Approximate values from a learned model for known or invented materials (not calculations).

Ga3AlP4 (space group P-43m, cubic), titanium dopant on an aluminum site (TiAl) | ML-r2SCAN with HSE06 band edges (remark: further charges may be stable) | charge-state transition level (0/-1) referenced to the VBM 1.94 eV
barium fluoride (space group Pnma, orthorhombic), oxygen dopant on a fluorine site (OF) | ML-DFT-HSE06 (remark: further charges may be stable) | charge-state transition level (0/-1) referenced to the VBM 4.29 eV
InGaP2 (space group I-42d), interstitial P | ML-r2SCAN with HSE06 band edges (remark: further charges may be stable) | charge-state transition level (0/-1) referenced to the VBM 1.29 eV
lanthanum vanadate (space group Cmcm, orthorhombic), vanadium on the lanthanum site | ML-r2SCAN with HSE06 band edges (remark: further charges may be stable) | charge-state transition level (0/-1) referenced to the VBM 3.77 eV
BaPdS2 (space group Cmcm), Pt on S's site | ML-DFT-HSE06 (remark: further charges may be stable) | charge-state transition level (0/-1) referenced to the VBM 1.09 eV
Y3AlGeSe7 (space group P6_3, hexagonal), germanium on the yttrium site (GeY) | ML-r2SCAN with HSE06 band edges (remark: further charges may be stable) | charge-state transition level (0/-1) referenced to the VBM 0.38 eV
GaAl7O12 (space group R-3), Mg on Ga's site | ML-r2SCAN with HSE06 band edges (remark: further charges may be stable) | charge-state transition level (0/-1) referenced to the VBM 1.41 eV
NaMgP (space group P4/nmm, tetragonal), lithium dopant on a magnesium site (LiMg) | ML-DFT-HSE06 (remark: further charges may be stable) | charge-state transition level (0/-1) referenced to the VBM 0.13 eV
MgPt3O6 (space group Cmmm), Pt vacancy | ML-DFT-HSE06 (remark: further charges may be stable) | charge-state transition level (0/-1) referenced to the VBM 0.01 eV
arsenic(III) sulfide (space group P2_1/c, monoclinic), nitrogen dopant on a sulfur site (NS) | ML-DFT-HSE06 (remark: further charges may be stable) | charge-state transition level (0/-1) referenced to the VBM 0.82 eV
NiF2 (space group Fm-3m), S on F's site | ML-r2SCAN with HSE06 band edges (remark: further charges may be stable) | charge-state transition level (0/-1) referenced to the VBM 3.68 eV
yttrium oxysulphide (space group P-3m1, trigonal), nitrogen dopant on a sulfur site (NS) | ML-DFT-HSE06 (remark: further charges may be stable) | charge-state transition level (0/-1) referenced to the VBM 1.50 eV
MgAu2F8 (space group P2_1/c, monoclinic), oxygen dopant on a fluorine site (OF) | ML-DFT-HSE06 (remark: further charges may be stable) | charge-state transition level (0/-1) referenced to the VBM 3.63 eV
GaAlSb2 (space group I-42d), C on Sb's site | ML-DFT-HSE06 (remark: further charges may be stable) | charge-state transition level (0/-1) referenced to the VBM 0.02 eV
Al2GeSiTe2 (space group P-3m1, trigonal), tellurium on the germanium site (TeGe) | ML-DFT-HSE06 (remark: further charges may be stable) | charge-state transition level (0/-1) referenced to the VBM 1.18 eV
boron phosphate (space group I-4, tetragonal), bromine dopant on an oxygen site (BrO) | ML-r2SCAN with HSE06 band edges (remark: further charges may be stable) | charge-state transition level (0/-1) referenced to the VBM 5.85 eV
HoAsO4 (space group I41/amd), Cl on O's site | ML-DFT-HSE06 (remark: further charges may be stable; 4f levels left out) | charge-state transition level (0/-1) referenced to the VBM 3.85 eV
Ag2SiS3 (space group Cc, monoclinic), vacant silicon site (VSi) | ML-r2SCAN+rVV10 with HSE06 band edges (remark: further charges may be stable) | charge-state transition level (0/-1) referenced to the VBM 0.92 eV
PbFCl-type neodymium oxychloride, magnesium dopant on a neodymium site (MgNd) | ML-r2SCAN with HSE06 band edges (remark: further charges may be stable; 4f levels left out) | charge-state transition level (0/-1) referenced to the VBM 1.10 eV
AgZnSiTe3 (space group P2_1/c, monoclinic), nitrogen dopant on a tellurium site (NTe) | ML-DFT-HSE06 (remark: further charges may be stable) | charge-state transition level (0/-1) referenced to the VBM 0.09 eV
zirconium orthosilicate (space group I4_1/a, tetragonal), nitrogen dopant on an oxygen site (NO) | ML-DFT-HSE06 (remark: further charges may be stable) | charge-state transition level (0/-1) referenced to the VBM 2.45 eV
silicon dioxide (space group P4_2/mnm, tetragonal), aluminum dopant on a silicon site (AlSi) | ML-DFT-HSE06 (remark: further charges may be stable) | charge-state transition level (0/-1) referenced to the VBM 0.33 eV
Rb3Ba2USe6 (space group C2/m, monoclinic), barium on the uranium site (BaU) | ML-r2SCAN+rVV10 with HSE06 band edges (remark: further charges may be stable) | charge-state transition level (0/-1) referenced to the VBM 0.73 eV
BaAg2O2 (space group I4_1/amd, tetragonal), potassium dopant on a barium site (KBa) | ML-DFT-HSE06 (remark: further charges may be stable) | charge-state transition level (0/-1) referenced to the VBM 0.03 eV